MgGa2HfN4 (I-42m) by ML-DFT-r2SCAN → F_vib including zero-point energy at 200 K 65.0 meV per atom
Nb2W3Ge (R-3m) by ML-DFT-r2SCAN → interband part of Im ε(ω) at a photon energy of 0.75 eV 51.1
V4CrRh (Cmmm) by ML-DFT-r2SCAN → density of states at the Fermi level 0.574 per eV per atom
Sc3Pt3Si2 (Cmcm) by ML-DFT-r2SCAN → interband part of Im ε(ω) at a photon energy of 1 eV 30.0
Cu2NiIr (I4/mmm) by ML-DFT-r2SCAN → resistivity × MFP along the best axis 7.3 ×10⁻¹⁶ Ω m²
AlSiP (Pmn21) by ML-r²SCAN+rVV10 → electron effective mass m_e* along the c direction 0.42 m₀
Cr7Si (P4/mmm) by ML-DFT-r2SCAN → density of states at the Fermi level 0.327 per eV per atom
Sc2Pt3MnSi4 (P-4m2) by ML-DFT-r2SCAN → hyperbolic window width 0.000 eV
Li3In3SnO8 (R-3m) by ML-r²SCAN shifted to the HSE06 gap → real refractive index (589 nm) 1.90
Fe5ZnP (P4/mmm) by ML-DFT-r2SCAN → Re ε_r at 633 nm wavelength -4.5
LiZnAlF6 (P-31c) by ML-r²SCAN shifted to the HSE06 gap → static electronic birefringence 0.0082
CuAs2 (Pnnm) by ML-DFT-r2SCAN → formation energy per atom including spin-orbit coupling 0.03 eV atom⁻¹